Surrogate-model predictions

compound; theory; remark; W_sep [J/m²]
film of orthorhombic Pd₇Se₄(010) on tetragonal RuIn₃(101); surrogate r2SCAN+rVV10; this method failed a lab check: work of separation; 2.5
film of tetragonal PdHg(110) on orthorhombic cesium lead bromide (010); surrogate r2SCAN+rVV10; this method failed a lab check: work of separation; 0.6
film of orthorhombic ditungsten carbide (101) on tetragonal niobium phosphide (101); surrogate r2SCAN+rVV10; -; 4.3
film of cubic SrMg(110) on cubic aluminum antimonide (110); surrogate r2SCAN+rVV10; this method failed a lab check: work of separation; 1.5
film of orthorhombic silver thioarsenate (010) on cubic potassium oxide (111); surrogate r2SCAN+rVV10; -; 0.4
film of cubic Ta₃Al₂C(110) on NiAs-type rhodium monotelluride (10-10); surrogate r2SCAN+rVV10; -; 3.1
Fm-3m ScB12(110) on Pbcn MgTe2O5(001); surrogate r2SCAN+rVV10; this method failed a lab check: work of separation; 1.5
film of cubic MgPd(100) on cubic strontium titanate (100); surrogate r2SCAN+rVV10; this method failed a lab check: work of separation; 1.5
film of tetragonal dicobalt boride (101) on trigonal hafnium ditelluride (0001); surrogate r2SCAN+rVV10; -; 1
film of rhombohedral LaCuO₂(01-12) on tetragonal magnesium hydride (110); surrogate r2SCAN+rVV10; -; 1
film of hexagonal beryllium(10-10) on rhombohedral RbLuSe₂(10-14); surrogate r2SCAN+rVV10; this method failed a lab check: work of separation; 0.7
film of cubic ScPt(111) on cubic ZrRh₃(100); surrogate r2SCAN+rVV10; -; 3.9
film of B2 YAg(111) on hexagonal yttrium diboride (10-11); surrogate r2SCAN+rVV10; -; 2.2
film of δ-Ni₂Si(001) on CrB-type nickel monoboride (110); surrogate r2SCAN+rVV10; -; 3.6
film of cubic Laves phase ScNi₂(110) on tetragonal tantalum tetratelluride (100); surrogate r2SCAN+rVV10; -; 2.1
Pm-3m HoMg(100) on I4/mcm Mo2B(001); surrogate r2SCAN+rVV10; -; 3.7